None of the values below was calculated or measured; each is a machine-learned estimate of what the named method would yield. Some random noise has been added.

The predicted segregation energy per atom (most stable interface position minus a position inside the semiconductor) for Se at a site normally held by Si where NbAu2 meets Si (111) (remark: an idealized interface), using ML-r²SCAN, is -1.33 eV.
The ML-HSE06 functional places the total binding energy (neutral cluster relative to all its separate neutral parts, positive if bound) for a vacancy decorated with one N and three Sn on adjacent substitutional sites in diamond cubic Si (Fd-3m) at about 4.7 eV.
ML-HSE06 puts the binding energy of the complex (neutral defects, positive = bound) for interstitial C next to interstitial vanadium in alpha-SnO (P4/nmm) at about 0.8 eV.
[ML-HSE06] The binding energy of the complex for neutral defects (energy cost of separating the pair) for oxygen-site silicon adjacent to hafnium-site cadmium (Si<sub>O</sub>–Cd<sub>Hf</sub>) in ordered Hf<sub>0.5</sub>Zr<sub>0.5</sub>O<sub>2</sub> (Pc, #7, ordered alloy structure) is 3.25 eV.
The ML-HSE06 result for the binding energy of the complex (isolated defects minus complex) for neutral defects of a defect pair of a Mn atom occupying a B lattice site and an interstitial Zn atom in h-boron nitride is about 3.23 eV.
Method: ML-HSE06; property: binding energy (positive if they attract) (between neutral defects); structure: the Al(Ge)–Nb(i) pair in germanium (Ge); value: 1.6 eV.
Based on ML-r²SCAN, the interfacial segregation energy (energy at the preferred interface site, taking the semiconductor interior as zero) for an interstitial Mo atom placed at the a-Ti0.8Zr0.2O2-on-Ge (100) interface (remark: an idealized interface; a learned potential made the glass) is estimated at -1.16 eV.
The separation energy per unit area (after relaxation, impurity kept on the side that minimizes the energy) that ML-r²SCAN assigns to Ni (001)/Al2O3 (11-20) (corundum type) with Cl impurities at 2.8e14 cm⁻² between film and substrate (remark: not checked against measurements) is 0.34 J m-2.
With the ML-HSE06 functional, the binding energy of the complex for neutral defects (> 0 is attractive) for a complex of vanadium at an interstitial site and Cd on the Hf site in monoclinic hafnium oxide (P2_1/c) works out to 6.17 eV.
Question: For Cd_Si–Cr_i in zinc-blende Si0.5Ge0.5 (F-43m, #216, ordered mixed crystal), what is the association energy (neutral defects, energy cost of separating the pair) in ML-HSE06? Answer: 1.9 eV.
